| formula | space group | case | method | remark | result |
|---|---|---|---|---|---|
| ScPd on Ge(111) | - | - | ML-r²SCAN with HSE06 band edges | this method failed a lab check | Schottky barrier Φn 0.33 eV |
| Cd2 Ga1 Na1 S2 Se2 | Cm | (010)-oriented surface, from the bulk band edges | ML-r²SCAN+rVV10 | - | ionization energy 5.64 eV |
| Cu3Au(111)/LaScO3(010) (orthorhombic perovskite type) | - | - | ML-r²SCAN+rVV10 | this method failed a lab check | work of separation W_sep 1.23 J m⁻² |
| Rb2MgPd2O6 | C2/m | (31-2) surface | ML-r²SCAN | - | surface energy per unit area 0.82 J m⁻² |